Estimates, from a fitted model

# ML-estimated energy gap [eV]; ML-estimated volume per atom [Å³ per atom]; ML-estimated bulk modulus [GPa]; ML-estimated room-temperature thermal conductivity [W/m·K]; ML-estimated highest phonon frequency [cm⁻¹]
CsTi2SbO6: 3.15 14.91 64 1.5 874
Cu2SiO4: 2.60 10.56 100 5.4 955
Eu<sub>2</sub>Li<sub>2</sub>S<sub>6</sub>Sn: 1.73 21.9 46 1.5 390
MoS<sub>0.16</sub>Se<sub>1.84</sub>: 1.54 19.86 49 21 401
IrOSe: 0.87 14.66 170 8 526
BaSiTe3 (space group P-31m): 1.41 35.4 23 0.60 439
Sm2SnB2O8: 4.80 11.54 160 2.8 1188
ZrNI<sub>0.8</sub>Cl<sub>0.2</sub>: 2.12 21.7 42 4.7 678
ZnSiAs1.98N0.02 (space group I-42d): 1.81 21.4 76 10 438
Cd<sub>0.9</sub>Mn<sub>0.1</sub>F<sub>2</sub> (space group Fm-3m): 5.98 13.21 100 2.6 386
InS0.05Te1.83: 0.96 34.0 23 0.59 232
Ag<sub>4</sub>MnS<sub>8</sub>Sb<sub>2</sub>: 1.53 22.6 44 0.41 368
Ag<sub>2</sub>GeSe<sub>4</sub>Sr (space group I222): 1.40 25.4 40 0.52 273
YAgSe<sub>1.94</sub>S<sub>0.06</sub>: 1.86 24.5 55 0.72 232
S<sub>3</sub>Sb<sub>2</sub>Sn<sub>2</sub>Te<sub>2</sub>: 0.79 27.7 35 0.64 266
BaOSeZn (space group P6<sub>3</sub>mc): 3.12 22.5 58 1.9 584